Output of a DFT surrogate for real and hypothetical materials

We ran ML-r2SCAN with HSE06 band edges on F(S) in monoclinic In5S12Y3 (C2/m) (remark: further charges may be stable) and found that its (+/0) charge transition level above the VBM is 2.27 eV.
When O on N's site in GaTi2SiN5 (P-1) is calculated with ML-HSE06 hybrid DFT (remark: further charges may be stable), the (0/-) charge transition level above the VBM is 2.39 eV.
When interstitial Os diffusion in tetragonal BaK2O4Os (I-4m2) (ion charge: 3, path: the easiest) is calculated with ML-r2SCAN on a learned potential's paths, the migration energy ΔE_m is 1.01 eV.
When In0.9375Al0.0625As0.9375Sb0.0625/In0.25Ga0.75As0.375Sb0.625 on Al0.75Ga0.25Sb(001) is calculated with ML-HSE06 + SOC (remark: this method failed a lab check), the barrier height for electrons going from In0.9375Al0.0625As0.9375Sb0.0625 to In0.25Ga0.75As0.375Sb0.625 is 0.36 eV.
We ran an ML model of a dielectric-dependent hybrid + SOC on the β-(InxGa1−x)2O3 (x = 0.125)/β-(AlxGa1−x)2O3 (x = 0.625) heterojunction, pseudomorphic on β-Ga2O3(001) (remark: this method failed a lab check) and found that its barrier height for holes going from β-In0.25Ga1.75O3 to β-Al1.25Ga0.75O3 is 0.19 eV.
When orthorhombic NbPdS5 (Cmcm) is calculated with ML-r2SCAN+rVV10, the heat of formation is -0.63 eV/atom.
When La2Au6In (P-3m1) is calculated with ML-r2SCAN meta-GGA, the bulk modulus B_0 is 97 GPa.
We ran ML-r2SCAN on a learned potential's paths on N migration by the vacancy mechanism in Cr3N2 (R-3m) (path: the easiest) and found that its migration energy ΔE_m is 2.13 eV.
We ran ML-r2SCAN meta-GGA on YMg2Ga4 (C2/c) and found that its unscreened plasma frequency is 3.90 eV.
We ran ML-r2SCAN with HSE06's shift on melt-quenched amorphous Hf-doped Lu2O3 (10 cation % Hf) (remark: a learned potential made the glass; this method failed a lab check) and found that its estimated E_g (Tauc) is 5.09 eV.
We ran ML-r2SCAN meta-GGA on K3Pa6Pt8 (I4/mcm) and found that its ρ(300 K) is 128 μΩ·cm.
When the AlAs1−xSbx (x = 0.25)/InxAl1−xAs (x = 0.3125) heterojunction, pseudomorphic on GaAs0.1875P0.8125(110) is calculated with ML-HSE06 + SOC (remark: this method failed a lab check), the barrier height for electrons going from AlAs0.75Sb0.25 to In0.3125Al0.6875As is 0.17 eV.
We ran ML-r2SCAN+rVV10 with HSE06 band edges on Pnma SrH2(100) on P31c Si3N4(10-10) and found that its barrier height for holes going from SrH2 to Si3N4 is 0.10 eV.
We ran ML-r2SCAN meta-GGA on GaAs (100) contacted by W2B and found that its interfacial energy γ is 2.08 J/m2.
We ran ML-r2SCAN meta-GGA on V5GaFe4Pt (P-1) (remark: without LO-TO splitting) and found that its ω_max(Γ) is 305 cm-1.
When monoclinic Ag4Na2SeTe2 (C2/m) is calculated with ML-r2SCAN+rVV10, the heat of formation is -0.44 eV/atom.